## CsLaS2 (R-3m)
ML-r²SCAN+rVV10 results
bulk modulus: 41.4 GPa

## Hf4Fe6Ge4IrAu (P1)
ML-r2SCAN results
bulk modulus: 156 GPa

## SrSb3RhO (#164)
ML-r2SCAN results
bulk modulus: 54 GPa

## Mg6V18Pd8Pt3Au2 (#189)
ML-r2SCAN results
bulk modulus: 134 GPa

## AuSbP2Se6 (#4)
ML-r²SCAN+rVV10 results
bulk modulus: 22.2 GPa

## Ca6V7Co3O25 (#100)
ML-r²SCAN+U results
bulk modulus: 138 GPa

## GaIr4Cd (#157)
ML-r2SCAN results
bulk modulus: 242 GPa

## CoTi(PO4)2 (#2)
ML-r2SCAN results
bulk modulus: 63 GPa